{"formula": "monolayer α-In2Se3 (tetrahedral In down) on Ga(010)", "xc": "ML-r²SCAN+rVV10 with HSE06 band edges", "remark": "this method failed a lab check", "electron barrier [eV]": 0.3}
{"formula": "LaAl0.75Y0.25O3/SrHfO3 on Sr0.5Pb0.5Sn0.75Ti0.25O3(001)", "xc": "an ML model of a dielectric-dependent hybrid+SOC", "remark": "this method failed a lab check", "hole barrier from the first layer into the second [eV]": 0.5}